Machine-learning estimates, not calculations

[estimated r2SCAN+rVV10] PdCoO2(01-12)/RbAu(110) interface (remark: this method failed a lab check: work of separation): work of interfacial separation = 1 J m-2